Surrogate-model predictions

[ML-estimated r2SCAN+rVV10] TaN(101̄1) (P6̄m2)/AlInP₂(100) (P4̄m2) [zincblende (110)] interface (remark: this method failed a lab check: work of separation): work of separation = 2.77 J/m²
[ML-estimated r2SCAN+rVV10] Rh₂P(111) (Fm3̄m)/TaGe₂(101̄0) (P6₂22) interface: work of separation = 3.16 J/m²
[ML-estimated r2SCAN+rVV10] Nb₄AlC₃(0001) (P6₃/mmc)/RuO₂(110) (P4₂/mnm) interface: work of separation = 4.48 J/m²
[ML-estimated r2SCAN+rVV10] Pm-3m YPt3(100) on Pnma CsPbBr3(010) (remark: this method failed a lab check: work of separation): work of separation = 1.38 J/m²
[ML-estimated r2SCAN+rVV10] R-3c InBO3(10-11) on R-3 MgPdF6(01-12): work of separation = 0.81 J/m²
[ML-estimated r2SCAN+rVV10] ScSe(100) (Fm3̄m)/SrSb₂O₆(101̄2) (P3̄1m) interface (remark: this method failed a lab check: work of separation): work of separation = 2.16 J/m²
[ML-estimated r2SCAN+rVV10] I4/mcm Zr2Ni(110) on I4/mmm Gd2BiO2(001): work of separation = 2.97 J/m²
[ML-estimated r2SCAN+rVV10] I4/mmm HfH2(101) on Pnma SrCaSn(001) (remark: this method failed a lab check: work of separation): work of separation = 1.13 J/m²
[ML-estimated r2SCAN+rVV10] TaN(112̄0) (P6̄2m)/SrCaGe(100) (Pnma) interface (remark: this method failed a lab check: work of separation): work of separation = 1.44 J/m²
[ML-estimated r2SCAN+rVV10] GaN(112̄0) (P6₃mc)/MoS₂(0001) (P6₃/mmc) interface: work of separation = 0.33 J/m²
[ML-estimated r2SCAN+rVV10] Ir(001)/Ta-ended CuAl2-structured Ta₂B(001) (remark: this method has passed no lab check, and failed one on pairs that react): work of separation = 6.57 J/m²
[ML-estimated r2SCAN+rVV10] NbRh₃(100) (Pm3̄m)/Ru(0001) (P6₃/mmc) interface: work of separation = 5.37 J/m²